Learned estimates of DFT results for possibly hypothetical materials (not calculations)

1. LaN4Y3 [P2/c]: ML-r2SCAN meta-GGA bulk modulus 158 GPa
2. Cl3NdY [C2/m]: ML-r2SCAN+rVV10 hole mass 4.1 m_e